Surrogate-model predictions

crystal; symmetry; system; functional; remark; result
rutile GeO2; -; B on Ge's site next to S on O's site; ML-estimated HSE06; shallow levels aren't counted; (+5/+3) level measured from the valence band maximum 0.49 eV
m-HfO2; -; Zr on Hf's site next to interstitial Cr; ML-HSE06; shallow levels aren't counted; location of ε(0/-1) above the valence band edge 4.83 eV
beta-Si3N4; -; carbon at the silicon position next to the vanadium interstitial; ML-estimated hybrid DFT (HSE06); shallow levels aren't counted; transition level above valence band (-2/-3) 4.67 eV
wurtzite AlN; -; nearest-neighbor pair of a chromium atom at an interstitial site and a Si_Al substitution; ML-estimated HSE06; -; fixed-charge binding energy for Si_Al(+1) + Cr_i(-1) + e⁻ → Si_Al–Cr_i(-1) 1.57 eV
bixbyite Y2O3; -; Fe_Y-Hf_Y pair; ML-predicted HSE06; -; binding energy for Fe_Y(-1) + Hf_Y(0) → Fe_Y–Hf_Y(-1) 0.56 eV
rutile TiO2; -; complex of lanthanum at a titanium site and the titanium vacancy; surrogate HSE06; -; binding energy, neutral complex from neutral partners 0.34 eV
β-Ga2O3; -; La_Ga-Li_Ga complex; ML-predicted HSE06; -; binding energy evaluated at the conduction band's bottom 0.31 eV
hexagonal La2O3; P-3m1; La on O's site next to interstitial vanadium (V, which isn't a vacancy); ML-estimated DFT-HSE06; shallow levels aren't counted; (5+/4+) transition level above the valence band 2.56 eV